Estimated by a model fitted to DFT

Task: estimate the ML-estimated r2SCAN+rVV10 result for rhombohedral IrF3(10-11) on top of cubic BaTe(100).
Answer: work of separation (WoS) 1.36 J/m^2

Q: What does ML-estimated r2SCAN+rVV10 give for hexagonal TaSi2(0001) on top of tetragonal BaSe3(100) (remark: this method failed a lab check: work of separation)?
A: The work of separation (WoS) is 1.58 J/m^2.

Q: What does ML-estimated r2SCAN+rVV10 give for monoclinic ZrTe3(001) on top of cubic Ge(110) (remark: this method failed a lab check: work of separation)?
A: The work of separation (WoS) is 0.61 J/m^2.

Q: What does ML-estimated r2SCAN+rVV10 give for fcc Ag(110) on top of monoclinic NbSe3(001)?
A: The work of separation (WoS) is 1.09 J/m^2.

Task: estimate the ML-estimated r2SCAN+rVV10 result for wurtzite-stannite Cu2MgSiSe4(010) on top of orthorhombic YCuS2(100).
Answer: work of separation (WoS) 0.75 J/m^2

Q: What does ML-estimated r2SCAN+rVV10 give for hexagonal Co(0001) on top of bcc K(110)?
A: The work of separation (WoS) is 1.07 J/m^2.

Q: What does ML-estimated r2SCAN+rVV10 give for cubic InP(111)B on top of orthorhombic Cs2Se3(110)?
A: The work of separation (WoS) is 0.86 J/m^2.

Q: What does ML-estimated r2SCAN+rVV10 give for L21 Co2FeAl(100) on top of orthorhombic K2PtS2(011) (remark: this method failed a lab check: work of separation)?
A: The work of separation (WoS) is 1.35 J/m^2.

Q: What does ML-estimated r2SCAN+rVV10 give for orthorhombic V3B4(001) on top of bcc V(100)?
A: The work of separation (WoS) is 7.1 J/m^2.

Task: estimate the ML-estimated r2SCAN+rVV10 result for Pm-3m ScAl3(100) on I-42d ZnSnP2(100) (remark: this method failed a lab check: work of separation).
Answer: work of separation (WoS) 1.52 J/m^2

Q: What does ML-estimated r2SCAN+rVV10 give for cubic LaRu2(110) on top of cubic CdSe(110) (remark: this method failed a lab check: work of separation)?
A: The work of separation (WoS) is 1.75 J/m^2.

Q: What does ML-estimated r2SCAN+rVV10 give for the interface between Ca(111) and FeB-type TiB(210) (remark: this method has passed no lab check, and failed one on pairs that react)?
A: The interfacial cleavage energy is 2.13 J/m^2.

Task: estimate the ML-estimated r2SCAN+rVV10 result for the interface between CuZn(110) and FeB-type ZrSi(210) (remark: this method has passed no lab check, and failed one on pairs that react).
Answer: interfacial cleavage energy 2.64 J/m^2

Task: estimate the ML-estimated r2SCAN+rVV10 result for orthorhombic CrB(021) on top of orthorhombic Cu3Sn(021).
Answer: work of separation (WoS) 3.7 J/m^2

Task: estimate the ML-estimated r2SCAN+rVV10 result for hexagonal Ho(10-11) on top of hexagonal NbB2(0001).
Answer: work of separation (WoS) 4.26 J/m^2

Q: What does ML-estimated r2SCAN+rVV10 give for AlB2-type YSi2(10-10) on top of cubic TaC(100)?
A: The work of separation (WoS) is 1.49 J/m^2.